Estimates only: a machine-learned model predicted what each named method would give, and no value below is a calculation or measurement. Some random noise has been added.

Property: pairing energy (isolated neutral defects minus neutral pair, positive if bound); system: SiGe containing Ga at a site normally held by Si and one Cr atom in an interstitial position as nearest neighbours; ML-estimated HSE06 value: 1.51 eV.
Applied to a single Zn2Te2V defect in Ge, ML-estimated HSE06 gives the vacancy-dopant cluster binding energy (amount by which the neutral cluster lies below all its isolated neutral parts) as 6.9 eV.
The table lists the ML-estimated HSE06 pairing energy (isolated neutral defects minus neutral pair, positive if bound) for silicon with an extra Co atom between lattice sites sitting right next to a single Mn interstitial as about 1.7 eV.
For a system consisting of Ge (Fd-3m) containing one Au atom in an interstitial position attached to the Al4V cluster (remark: all defects neutral), the ML-estimated HSE06 interstitial-to-cluster binding energy is 3.9 eV.
Going by ML-estimated HSE06, the binding energy (cost of moving the two defects far apart, all species neutral) for a single Fe interstitial with the Cu_Si substitutional defect as its nearest neighbour in silicon should be about 1.48 eV.
With ML-estimated HSE06, the binding energy (separated minus paired, all defects neutral) for SiGe, ordered as zinc blende (the real alloy is random) with Br occupying one Ge site sitting right next to the Sc-on-Ge substitution is about 1.22 eV.
The ML-estimated HSE06 prediction for the defect-defect binding energy of interstitial H paired with Cd occupying one Si site at nearest-neighbour distance in silicon (remark: all defects neutral) is 1.8 eV.
Note on a pair of adjacent defects in germanium comprising Mn substituting for Ge and the O-on-Ge substitution: defect-pair binding energy (all species neutral, positive for attraction) with ML-estimated HSE06 is 1.8 eV.
We report the ML-estimated HSE06 sequential binding energy (energy with which the preformed neutral cluster holds one further neutral interstitial) for the vacancy-dopant cluster B4V in germanium with the Zn_i defect attached as 4.37 eV.
Based on ML-estimated HSE06, the overall binding energy for the dopant-decorated vacancy In2Zn2V in Ge (Fd-3m) (remark: all defects neutral) is estimated at 3.9 eV.
The vacancy-dopant cluster binding energy (amount by which the neutral cluster lies below all its isolated neutral parts) for the vacancy-dopant cluster Sn3BV in germanium, according to ML-estimated HSE06, is 1.85 eV.
For the dopant-decorated vacancy B2BiV in Si (Fd-3m), we find the ML-estimated HSE06 full dissociation energy (cost of separating the cluster into a vacancy and individual dopants, all neutral) to be 3.6 eV.
For a defect pair in SiGe, ordered as zinc blende (the real alloy is random) with substitutional Au on the Ge site next to Cr at a site normally held by Ge, the association energy (energy released on pairing, with all species neutral) expected from ML-estimated HSE06 is 0.8 eV.
At the ML-estimated HSE06 level, the sequential binding energy (energy with which the preformed neutral cluster holds one further neutral interstitial) for the Ru_i defect added to the N2V cluster in silicon is 2.1 eV.
Based on ML-estimated HSE06, the incremental interstitial binding energy for a single N interstitial attached to a dopant-vacancy complex of composition In2V in germanium (remark: all defects neutral) is estimated at 3.5 eV.
Method: ML-estimated HSE06; property: complex binding energy (sum of the two neutral formation energies minus that of the neutral pair); structure: P substituting for Ge in the first coordination shell of Ni substituting for Si in SiGe, ordered as zinc blende (the real alloy is random); value: 1.5 eV.
